melt-quenched amorphous silicon calcium oxynitride (Si0.86Ca0.14O1.029N0.554) by ML-r2SCAN with HSE06's shift (remark: a learned potential made the glass; this method failed a lab check) => estimated Tauc bandgap E_g 5.40 eV